| crystal | symmetry | functional | result |
|---|---|---|---|
| Si2Ag16Se9S3 | Amm2 | ML-r²SCAN | electronic permittivity 8.8 |
| Ca2Hf7O16 | Cm | ML-HSE06 | electronic permittivity 3.91 |
| MgPdMoO6 | P312 | ML-r²SCAN | electronic permittivity by r2SCAN 6.85 |
| MgGeBr2F2 | C2 | ML-r²SCAN and r²SCAN+rVV10 | electronic permittivity 3.40 |
| Ba2Ta2O7 | Fd-3m | ML-HSE06 | electronic permittivity 4.47 |
| Mg7NiMo16O32 | Cmm2 | ML-HSE06 | electronic permittivity 5.09 |
| MgGe(BO3)2 | R-3 | ML-HSE06 | electronic permittivity 3.05 |
| SrV7O3F32 | C2/c | ML-HSE06 | electronic permittivity 2.43 |